# Machine-learning estimates

Crystal & Space group & Case & Functional & Remark & Result \\
\hline
Ba2P7Mg & P21/m & (100) surface, from the bulk band edges & ML-r2SCAN+rVV10 & - & E$_{vac}$ − E$_{VBM}$ 4.08 eV \\
monoclinic CsCo$_{3}$S$_{5}$ (112) & P2$_{1}$/m & - & an ML model of the study of adsorption in HSE06+D4 (starting from r2SCAN's structures) & - & HSE06+D4 adsorption energy of fluorine -0.08 eV \\
trigonal Ti$_{4}$K$_{2}$ON & P-3m1 & - & ML-r2SCAN & - & formation energy from the elements -0.96 eV atom⁻¹ \\
Nb$_{3}$Sb in contact with AlN(10-10) & - & - & ML-r2SCAN with HSE06 band edges & this method failed a lab check & φ$_{Bn}$ 2.57 eV \\
amorphous 43.5In$_{2}$O$_{3}$-38.7SnO$_{2}$-17.7Nb$_{2}$O$_{5}$ (mol%) & - & - & ML-r2SCAN+rVV10 & a learned potential made the glass & Young's modulus E 106 GPa \\
NaCoS2 & P31m & - & ML-r2SCAN & - & optical permittivity ε$_{opt}$ 9.6 \\
amorphous 64.9HfO$_{2}$-28.7ZrO$_{2}$-6.4Y$_{2}$O$_{3}$ (mol%) & - & - & ML-r2SCAN+rVV10 & a learned potential made the glass & formation energy E$_{f}$ -3.74 eV atom⁻¹ \\
hexagonal B$_{7}$CS (10-10) & P6$_{3}$/mmc & - & ML-r2SCAN & - & specific surface energy 2.27 J m⁻² \\
orthorhombic La$_{2}$MgAl$_{12}$Ga$_{9}$Ir$_{6}$ (001) & Pmmm & - & ML-r2SCAN & - & specific surface energy 1.12 J m⁻² \\
Re(0001) on C(111) (diamond structure) & - & - & ML-r2SCAN+rVV10 with HSE06 band edges & - & φ$_{Bn}$ 4.06 eV \\
WB$_{2}$ in contact with H-terminated diamond(110) & - & - & ML-r2SCAN & - & interfacial energy 1.55 J m⁻² \\
Cu$_{3}$Au(111)/Al-terminated LiAlO$_{2}$(101) stack & - & - & ML-r2SCAN+rVV10 & this method failed a lab check & interfacial cleavage energy 1.23 J m⁻² \\
Mg6Ti3Mn3In4O20 & P1 & - & ML-r2SCAN+U+rVV10 & - & compression modulus 157 GPa \\
NbHf4N3 & P63/mmc & (10-10) surface & ML-r2SCAN & - & r2SCAN-calculated fluorine adsorption energy ΔE_F -3.05 eV \\
Yb3Si5 on GaN(000-1) & - & - & ML-r2SCAN & - & interfacial energy 1.04 J m⁻² \\
MgGeWN4 & R3 & neutral N vacancy, N-rich & ML-r2SCAN & - & E$_{f}$ 2.69 eV \\
1L PtSe$_{2}$ on a TaSe$_{2}$ electrode & - & - & ML-r2SCAN+rVV10 & - & work per unit area to rigidly separate the interface 0.30 J m⁻² \\
LuBiS3 & P21/m & - & ML-r2SCAN+D4 & - & directionally averaged lattice thermal conductivity κ$_{l}$ at 300 K for a monoisotopic composition (Peierls–Boltzmann equation, r2SCAN) 2.97 W m-1 K-1 \\
monoclinic ZnNiGe$_{2}$O$_{6}$ & C2/c & - & ML-r2SCAN+U & - & electron effective mass m* 0.33 m_0 \\
triclinic Cs$_{2}$ZnMnCl$_{6}$ & P-1 & - & ML-HSE06 & - & predicted bandgap energy 4.43 eV \\
1L InSe on a NiAl(110) electrode & - & - & ML-r2SCAN+rVV10 & - & work per unit area to rigidly separate the interface 0.37 J m⁻² \\
monoclinic Be$_{2}$Ge$_{2}$As$_{3}$P & C2 & Zn substituting for Ge & an ML model of the study of a defect (r2SCAN, against HSE06's band edges) & further charges may be stable & defect formation energy E$_{f}$ (E$_{F}$ at midgap, most favorable chemical potentials) 0.56 eV \\
TiLaP2 & R-3m, rhombohedral & - & ML-r2SCAN & - & free-carrier plasma frequency 3.59 eV \\
Im-3m W(110) on P63/mmc CuAlO2(10-10) & - & - & ML-r2SCAN+rVV10 with HSE06 band edges & this method failed a lab check & φ$_{Bn}$ 1.64 eV \\
Sr8Ag2F & Cm & - & ML-r2SCAN & - & free-carrier plasma frequency 1.81 eV \\
Y$_{2}$BiO$_{2}$(101) [I4/mmm] with a TaB(010) [Cmcm] overlayer & - & - & ML-r2SCAN+rVV10 & this method failed a lab check & work of separation (WoS) 2.50 J m⁻² \\
Li6MgSe4 & P212121 & - & ML-r2SCAN & - & predicted bandgap energy 3.64 eV \\
hexagonal Ba$_{3}$YPd$_{2}$O$_{9}$ (10-10) & P6$_{3}$/mmc & - & ML-r2SCAN & - & r2SCAN-calculated oxygen adsorption energy ΔE_O 2.19 eV \\
a-As$_{20}$Te$_{15}$Ga$_{5}$Se$_{42}$S$_{18}$ & - & - & an ML model of a learned potential & - & density 4.25 g/cc \\
V$_{2}$GaC(0001) [P6$_{3}$/mmc] with a Zr$_{3}$AlN(001) [Cmcm] overlayer & - & - & ML-r2SCAN+rVV10 & this method failed a lab check & work of separation (WoS) 3.89 J m⁻² \\
a-Ta$_{0.7}$Si$_{0.3}$O$_{2.35}$/GaN stack & - & - & ML-r2SCAN with hybrid band edges & a learned potential made the glass; this method failed a lab check & conduction band discontinuity (barrier for electrons) 1.56 eV \\
TiSe in contact with 6H-SiC(000-1) & - & - & ML-r2SCAN with HSE06 band edges & this method failed a lab check & φ$_{Bn}$ 1.24 eV \\